Surrogate-model predictions

TmNiSb(110) covered by Au(111) / surrogate r2SCAN+rVV10 (remark: this method failed a lab check: work of separation) / work of separation 2.16 J/m²
Pb(001) on YOF(0001) (rhombohedral oxyfluoride structure) / surrogate r2SCAN+rVV10 (remark: this method failed a lab check: a work of adhesion's change between two substrates) / work of separation 0.32 J/m²
AlB2(0001) covered by YAg(110) / surrogate r2SCAN+rVV10 / work of separation 3.08 J/m²
Th(111) covered by Zr5Te6(10-10) / surrogate r2SCAN+rVV10 / work of separation 1.68 J/m²
Sr(111) on Li2SiO3(100) (lithium metasilicate structure) / surrogate r2SCAN+rVV10 (remark: this method failed a lab check: a work of adhesion's change between two substrates) / work of separation 0.42 J/m²
Ni2Si(100) covered by HfH2(101) / surrogate r2SCAN+rVV10 / work of separation 3.16 J/m²
Ir(001) on Sn-ended CaSnO3(010) (orthorhombic perovskite structure) / surrogate r2SCAN+rVV10 (remark: this method failed a lab check: a work of adhesion's change between two substrates) / work of separation 2.59 J/m²
Ce(111)/rock salt-type TiN(001) / surrogate r2SCAN+rVV10 (remark: this method has passed no lab check, and failed one on pairs that react) / work of separation 2.2 J/m²
Sr2NBr(10-14) covered by MoC(10-10) / surrogate r2SCAN+rVV10 (remark: this method failed a lab check: work of separation) / work of separation 1.32 J/m²
RbTbSe2(10-11) covered by HfC(100) / surrogate r2SCAN+rVV10 (remark: this method failed a lab check: work of separation) / work of separation 0.42 J/m²
P4/mmm PdHg(110) on P3121 BaZnO2(10-10) / surrogate r2SCAN+rVV10 (remark: this method failed a lab check: work of separation) / work of separation 0.95 J/m²
SrTl(100) covered by PtCoO2(01-12) / surrogate r2SCAN+rVV10 / work of separation 2.36 J/m²
Fe3Al2Si4(010) covered by Ti(10-11) / surrogate r2SCAN+rVV10 / work of separation 4.07 J/m²
Pm-3m YbHg(100) on C2/m Hf2Te(001) / surrogate r2SCAN+rVV10 / work of separation 1.47 J/m²
BaO(100) covered by ZrGe(110) / surrogate r2SCAN+rVV10 (remark: this method failed a lab check: work of separation) / work of separation 1.18 J/m²
Sn(110) covered by V2C(110) / surrogate r2SCAN+rVV10 / work of separation 3.74 J/m²
Pd(001) on Ca-ended CaSnO3(010) (orthorhombic perovskite structure) / surrogate r2SCAN+rVV10 (remark: this method failed a lab check: a work of adhesion's change between two substrates) / work of separation 1.22 J/m²
Ta2N(0001) covered by SrSn(010) / surrogate r2SCAN+rVV10 / work of separation 1.86 J/m²
RhF3(01-12) covered by Fe2O3(01-12) / surrogate r2SCAN+rVV10 / work of separation 1.67 J/m²
Pmmn Cu3Sn(001) on P42/mnm GeO2(101) / surrogate r2SCAN+rVV10 (remark: this method failed a lab check: work of separation) / work of separation 0.82 J/m²
TiAl(101)/TiSi2(111) (C54 type) / surrogate r2SCAN+rVV10 (remark: this method has passed no lab check, and failed one on pairs that react) / work of separation 3 J/m²
Ir(111) on Ta-ended Ta2N(0001) (ε-Fe2N structure) / surrogate r2SCAN+rVV10 (remark: this method has passed no lab check, and failed one on pairs that react) / work of separation 6.78 J/m²
I4/mmm NbPd3(101) on Cc Cu2SiS3(010) / surrogate r2SCAN+rVV10 (remark: this method failed a lab check: work of separation) / work of separation 2.55 J/m²
AgYTe2(001) covered by Rb2PtS2(001) / surrogate r2SCAN+rVV10 / work of separation 0.38 J/m²
Zr5Te4(110) covered by Ir(100) / surrogate r2SCAN+rVV10 / work of separation 2.93 J/m²
InPS4(100) covered by MoC(10-10) / surrogate r2SCAN+rVV10 (remark: this method failed a lab check: work of separation) / work of separation 1.29 J/m²
Re(0001) on PbWO4(001) (scheelite structure) / surrogate r2SCAN+rVV10 (remark: this method failed a lab check: a work of adhesion's change between two substrates) / work of separation 1.03 J/m²
CeO2(111) covered by PaAs2(001) / surrogate r2SCAN+rVV10 (remark: this method failed a lab check: work of separation) / work of separation 1.49 J/m²
P63/mmc BN(0001) on I-42d ZnGeP2(110) / surrogate r2SCAN+rVV10 / work of separation 0.3 J/m²
cubic ZnS(110) covered by RuO2(100) / surrogate r2SCAN+rVV10 (remark: this method failed a lab check: work of separation) / work of separation 0.62 J/m²
TiAl3(112) covered by PdCu3(110) / surrogate r2SCAN+rVV10 / work of separation 3.72 J/m²
NdB6(111) covered by Cu(111) / surrogate r2SCAN+rVV10 / work of separation 2.17 J/m²